Properties predicted by machine learning for known or invented materials

Q: What does ML-r2SCAN+rVV10 with HSE06 band edges give for the I-42d AgAlTe2(101)/Cmcm BI(110) heterojunction?
A: The CBO (AgAlTe2 − BI) is -0.2 eV.

Task: estimate the ML-HSE result for monoclinic PtMgGaTe3 in P21/m.
Answer: predicted band gap in the presence of spin-orbit coupling 0.0 eV

Q: What does ML-r2SCAN+rVV10 give for Se0.7Ge0.16Si0.14 glass (remark: a learned potential made the glass)?
A: The mean bond distance is 2.34 Å.

Task: estimate the ML-r²SCAN result for monoclinic Cu2CdGeHfS3 in Cm (calculated at 300 K).
Answer: κ_lat (c axis) 1.8 W m-1 K-1

Task: estimate the ML-r2SCAN+rVV10 result for trigonal Bi2InMg2 in P-3m1.
Answer: imaginary part of the dielectric function at 633 nm 25

Task: estimate the ML-r²SCAN result for trigonal AuGaCsClO4 in P-3.
Answer: electron Fröhlich parameter α_e 5

Task: estimate the ML-r²SCAN result for tetragonal MnZr10Sb5 in I422.
Answer: largest spin magnetic moment in an atom-centered sphere 3.6 μB

Q: What does ML-r²SCAN give for monoclinic AuFeSe4 in P2/m?
A: The fraction of daylight transmitted by a 10-nm-thick film is 27 %.

Task: estimate the ML-r²SCAN result for orthorhombic GaS2H in Pmn21.
Answer: Fröhlich electron-phonon coupling parameter for holes 1.7

Task: estimate the ML-r²SCAN result for Mg3Zn3Si3Sb2O17 in P21/c.
Answer: r2SCAN band gap without spin-orbit coupling 3.4 eV

Task: estimate the ML-r²SCAN result for orthorhombic LaSb4 in Imma.
Answer: intensity reflection coefficient at 650 nm 65 %

Q: What does ML-r2SCAN shifted to the HSE06 gap give for double perovskite SmSr2SbO6?
A: The linear absorption coefficient (direct transitions, 589 nm) is 0 per μm.

Q: What does ML-r²SCAN give for tetragonal BaGe3Ga4 in P4/mmm?
A: The colour parameter L* is 83.

Q: What does ML-r²SCAN give for tetragonal PdNb4Si in P4/mcc?
A: The RMS Fermi velocity is 2.4 ×10⁵ m/s.

Task: estimate the ML-r2SCAN+rVV10 result for orthorhombic Ce2BaRaAs4 in Imma.
Answer: net magnetization 0.00 μ_B/atom

Task: estimate the ML-r²SCAN result for trigonal ZnGa2Y6 in P-3m1.
Answer: ε_2^inter(0.5 eV) 42